Surrogate-model predictions

monoclinic HfO2, niobium atom occupying a hafnium site paired with a tantalum atom occupying a hafnium site | ML-estimated HSE06 | binding energy (positive if they attract) (Fermi level at the host's own trapped hole's level): -0.15 eV
wurtzite GaN, nearest-neighbor pair of the Ga vacancy and Y substituting for Ga | ML-estimated HSE06 | association energy for Y_Ga(0) + v_Ga(-2) → Y_Ga–v_Ga(-2): 0.55 eV
4H-SiC in P6_3mc, substitutional vanadium on the silicon site adjacent to substitutional bromine on the carbon site | ML-predicted DFT-HSE06 | association energy (Br_C^0 + vanadium_Si^- -> (Br_C-vanadium_Si)^-, positive if bound): 1.35 eV